The following values are all machine-learning estimates of the named functional's results, rather than calculations or measurements. Some random noise has been added.

For the interface segregation energy for the Pd interstitial at the interface of Bi on Si (111) (remark: an idealized interface), the ML-r2SCAN value is -1.0 eV.
The dopant segregation energy (best interface site relative to the semiconductor interior, negative if the interface is preferred) obtained with ML-r2SCAN for As substituting for Si sitting between the a-Sc0.9Hf0.1O1.55 film and the Si (001) surface (remark: an idealized interface; a learned potential made the glass) is -0.5 eV.
If ML-r2SCAN is used for the Na/Ge (111) interface with the Be_Ge substitutional defect (remark: an idealized interface), the resulting segregation energy (best interface site versus semiconductor bulk, negative values favour pile-up) is about -0.4 eV.
ML-r2SCAN interface segregation energy for an interface between Sn and Si (111) containing Mg on a host lattice site (remark: an idealized interface): -1.85 eV.
The value we adopt for the ML-r2SCAN segregation energy (negative when the best interface site is more stable than a site inside the semiconductor) of Co at an interstitial site in the interfacial region of a-Ta0.6Si0.4O2.3/Si (001) (remark: an idealized interface; a learned potential made the glass) is -0.51 eV.
As for a single Cl interstitial at an interface site in the Ca/SiGe (001) stack (remark: an idealized interface), the best-site segregation energy (interface minus semiconductor interior) with ML-r2SCAN comes out at about -6.9 eV.
Checked the ML-r2SCAN bulk-to-interface transfer energy (dopant energy at the best interface site minus that in the semiconductor) for Ti at an interstitial site at the Ru/Ge (110) interface (remark: an idealized interface) and got about -3.3 eV.
Modelling interstitial Pd sitting between the ScB12 film and the Si (001) surface (remark: an idealized interface) with ML-r2SCAN, one finds that the interface segregation energy (referenced to the dopant inside the semiconductor, negative if the best interface site attracts it) is -2.19 eV.
For the HfRh3/Si (111) heterointerface hosting the Se_Si substitutional defect (remark: an idealized interface), the dopant segregation energy (best interface site relative to the semiconductor interior, negative if the interface is preferred) expected from ML-r2SCAN is -1.7 eV.
ML-r2SCAN predicts the segregation energy (minimum dopant energy over interface sites minus its energy within the semiconductor) for Sb occupying one Si site at the interface of a-ScTaO4 on SiGe (001) (remark: an idealized interface; a learned potential made the glass) to be about -1.1 eV.
ML-r2SCAN dopant segregation energy (positive if the dopant prefers the semiconductor interior to every interface site) for the V3Ge/SiGe (110) heterointerface hosting substitutional Mg (remark: an idealized interface): about -1.5 eV.
This section concerns the Mn interstitial at the TaGe2 (CrSi2 type)/Si (001) interface (remark: an idealized interface), whose dopant segregation energy (best interface site relative to the semiconductor interior, negative if the interface is preferred) in ML-r2SCAN is -2.0 eV.
The ML-r2SCAN result for the interfacial segregation energy (energy at the preferred interface site, taking the semiconductor interior as zero) of one S atom in an interstitial position placed at the ScSi-on-Ge (110) interface (remark: an idealized interface) is -3.1 eV.
The ML-r2SCAN interfacial dopant segregation energy for one Zr atom in an interstitial position at the boundary between SiGe (110) and a film of ErAu (remark: an idealized interface) is about -2.9 eV.
With ML-r2SCAN, the interfacial segregation energy (energy at the preferred interface site, taking the semiconductor interior as zero) for substitutional In on the Si site at the plane of contact between V3Ge and Si (111) (remark: an idealized interface) is -1.32 eV.
For F at an interstitial site at the interface that Ge (001) forms with LaSi2 (remark: an idealized interface), the interfacial segregation energy expected from ML-r2SCAN is -2.7 eV.
